Calculated results with some random noise added

wurtzite AlN, single S atom replacing N next to Ti substituting for Al | approximate HSE06 (remark: at or just beyond a band edge in HSE06) | 0/-1 level relative to the VBM: 5.4 eV
HfZrO4 in Pc, nearest-neighbor pair of Ta in place of one Hf atom and a La_Hf substitution, an ordered alloy | approximate HSE06 | transition level above valence band (0/-1): 5.01 eV
rutile GeO2 in P42/mnm, N in place of one O atom | approximate HSE06 (remark: the host may rearrange around N_O(+4)) | (+4/0) level measured from the valence band maximum: 0.14 eV
baddeleyite-type HfO2, Sc on Hf's site next to interstitial Cu | approximate HSE06 | energy of the 0/-2 transition above the valence band top: 5.09 eV
4H-SiC in P63mc, complex of Ga at a Si site and Si on the C site | approximate HSE06 (remark: Ga_Si–Si_C can rearrange into a lower defect) | energy of the 0/-1 transition above the valence band top: 1.27 eV
rutile TiO2 in P42/mnm, Al-on-Ti substitution in the first coordination shell of Ga occupying one Ti site | approximate HSE06 (remark: sensitive to the host's soft mode) | 0/-2 level relative to the VBM: 0.9 eV
bixbyite In2O3, Zr_In-V_O pair | approximate HSE06 | transition level above valence band (+3/+2): 2.6 eV
monoclinic ZrO2 in P21/c, Nb on Zr's site next to Y on Zr's site | approximate HSE06 | (0/-1) level measured from the valence band maximum: 4.3 eV
BN in F-43m, Be on B's site next to C on N's site | approximate HSE06 | -1/-2 ionization level above the VBM: 3.32 eV
β-Si3N4 in P63/m, O occupying one N site immediately neighbouring the Si vacancy | approximate HSE06 (remark: the host may rearrange around O_N–v_Si(+1); the host may rearrange around O_N–v_Si(0); O_N–v_Si can rearrange into a lower defect) | +1/0 thermodynamic level (from VBM): -0.02 eV
zinc-blende BAs, missing As atom | approximate HSE06 (remark: v_As(+1) can rearrange into a lower defect; v_As(0) can rearrange into a lower defect) | +1/0 level relative to the VBM: 0.8 eV